compound & symmetry & case & functional & swap energy ΔE_swap for two nearby atoms [eV] \\
\hline
NbZn3 & Pm-3m & Zn and Nb on each other's sites, charge: 0 & ML-r²SCAN & 2.56 \\